Surrogate-model predictions

Formula & System & Theory & Remark & Result \\
\hline
monoclinic HfO2 & one F atom in an interstitial position next to substitutional Na on the Hf site & surrogate HSE06 & - & pair binding energy (Na_Hf(-1) + F_i(0) → Na_Hf–F_i(-1)) 1.61 eV \\
wurtzite GaN & nearest-neighbor pair of a C interstitial and Al at a Ga site & ML-estimated HSE06 & shallow levels aren't counted & thermodynamic +1/0 level above the valence band 1.84 eV \\